Approximate values: calculated results with some random noise added.

Density functional theory with approximate HSE06 puts the transition level above valence band (+2/+1) for Ge on Ga's site next to Ti on Ga's site in β-Ga2O3 (C2/m) at about 3.40 eV.
Evaluating the electron barrier from the first layer into the second for the InPSb (Sb content 43.75%)–InAs heterointerface, pseudomorphic on GaSb(001) with approximate HSE06 with spin–orbit coupling gives -0.5 eV.
Method: approximate HSE06; property: transition level above valence band (0/-1); structure: Ge on Al's site next to a vacancy of O in α-Al2O3 (R-3c) (remark: Ge_Al–v_O can rearrange into a lower defect); value: about 5.50 eV.
With exchange and correlation described by approximate r²SCAN, the energy relative to the main interface site (in place of As, in the interior of Al0.25Ga0.75As) for sulfur substituted for arsenic at the interface of Al₀.₂₅Ga₀.₇₅As grown on GaAs(001) (1.56×10¹⁴ per cm²) is -0.06 eV.
The table lists the approximate r²SCAN migration barrier (in all three dimensions) for diffusion of N-site F via N vacancies in BN (F-43m, zinc-blende, +3 charge state) (remark: The guest and the vacancy have formal charges of one sign, so they may repel, and be kept together only by the definition) as 5.6 eV.
